Compound & Symmetry & System & Method & Defect formation energy [eV] \\
\hline
Co$_2$Ni$_5$O$_{11}$ & P4/mmm & neutral Co-site vacancy (V$_{Co}$), μ_Co at the Co-rich limit & ML-r2SCAN+U & 5.4 \\
GaSb$_3$Se$_6$ & Cmc2$_1$ & neutral Se-site vacancy (V$_{Se}$), μ_Se at the Se-rich limit & ML-r2SCAN+rVV10 & 1.5 \\
Ag$_2$AlBS$_4$ & I-4 & neutral Ag-site vacancy (V$_{Ag}$), μ_Ag at the Ag-rich limit & ML-r²SCAN & 0.8 \\
MnSc$_3$N$_4$ & P4/mmm & neutral N-site vacancy (V$_{N}$), μ_N at the N-rich limit & ML-r²SCAN & 1.2 \\
GaRh$_7$O$_{12}$ & R-3 & neutral O-site vacancy (V$_{O}$), μ_O at the O-rich limit & ML-HSE06 & 3.2 \\
SrZrN$_2$ & R3m & neutral N-site vacancy (V$_{N}$), μ_N at the N-rich limit & ML-r²SCAN & 2.6 \\
PaIrSn & F-43m & neutral Ir vacancy, Ir-rich & ML-r²SCAN & 2.6 \\
NaMgP & P4/nmm & neutral P-site vacancy (V$_{P}$), μ_P at the P-rich limit & ML-r²SCAN & 4.0 \\
Cu$_2$HgSiTe$_4$ & I-42m & neutral Hg-site vacancy (V$_{Hg}$), μ_Hg at the Hg-rich limit & ML-r2SCAN+rVV10 & 0.6 \\
PtHfS4 & R-3m & neutral Hf vacancy, Hf-rich & ML-r2SCAN+rVV10 & 8.2 \\
Au$_3$GeSb & C2/m & neutral Ge-site vacancy (V$_{Ge}$), μ_Ge at the Ge-rich limit & ML-r²SCAN & 0.6 \\
Zr$_6$CIn$_2$ & P-62m & neutral In-site vacancy (V$_{In}$), μ_In at the In-rich limit & ML-r²SCAN & 3.3 \\
Y8P3Mg4 & C2/m & neutral Mg vacancy, Mg-rich & ML-r²SCAN & 1.1 \\
Ti$_5$GaN$_4$ & R-3m & neutral Ti-site vacancy (V$_{Ti}$), μ_Ti at the Ti-rich limit & ML-r²SCAN & 2.5 \\
SBe$_{12}$ & I4/mmm & neutral S-site vacancy (V$_{S}$), μ_S at the S-rich limit & ML-r²SCAN & 3.0 \\
MgBa$_4$P$_5$ & Immm & neutral P-site vacancy (V$_{P}$), μ_P at the P-rich limit & ML-r²SCAN & 0.6 \\
Sc$_3$BiSe$_6$ & Pnnm & neutral Se-site vacancy (V$_{Se}$), μ_Se at the Se-rich limit & ML-r2SCAN+rVV10 & 2.2 \\
La$_3$YO$_6$ & R-3 & neutral Y-site vacancy (V$_{Y}$), μ_Y at the Y-rich limit & ML-r²SCAN & 13.5 \\
YMgAlGeO$_6$ & P2$_1$/c & neutral Y-site vacancy (V$_{Y}$), μ_Y at the Y-rich limit & ML-r²SCAN & 14.9 \\
MgPdIn5 & P4/mmm & neutral Pd vacancy, Pd-rich & ML-r²SCAN & 1.5 \\
PdHf$_2$O$_6$ & C2 & neutral Hf-site vacancy (V$_{Hf}$), μ_Hf at the Hf-rich limit & ML-r²SCAN & 14.7 \\
SrPt$_4$Si$_6$ & C2/c & neutral Si-site vacancy (V$_{Si}$), μ_Si at the Si-rich limit & ML-r²SCAN & 1.1 \\
GdTbO$_2$ & P6$_3$/mmc & neutral O-site vacancy (V$_{O}$), μ_O at the O-rich limit & ML-r²SCAN & 6.9 \\
AgYS$_2$ & I-42d & neutral Ag-site vacancy (V$_{Ag}$), μ_Ag at the Ag-rich limit & ML-r2SCAN+rVV10 & 1.1 \\
RbFeAs$_2$O$_7$ & P-1 & neutral O-site vacancy (V$_{O}$), μ_O at the O-rich limit & ML-r²SCAN & 2.1 \\
MgNi2Rh3 & P6/mmm & neutral Mg vacancy, Mg-rich & ML-r²SCAN & 3.3 \\
NaPt$_2$P & R3 & neutral P-site vacancy (V$_{P}$), μ_P at the P-rich limit & ML-r2SCAN+rVV10 & 3.2 \\
K2PdTeO6 & P-31c & neutral O vacancy, O-rich & ML-r²SCAN & 2.3 \\
CAlO & P4/nmm & neutral Al-site vacancy (V$_{Al}$), μ_Al at the Al-rich limit & ML-r2SCAN+rVV10 & 6.0 \\
BaGe2 & P4332 & neutral Ge vacancy, Ge-rich & ML-r²SCAN & 1.2 \\
Mg$_3$RuO$_5$ & Cmc2$_1$ & neutral O-site vacancy (V$_{O}$), μ_O at the O-rich limit & ML-r²SCAN & 4.1 \\
Na$_2$Ga$_5$Ge$_3$ & P-4m2 & neutral Na-site vacancy (V$_{Na}$), μ_Na at the Na-rich limit & ML-r²SCAN & 0.9 \\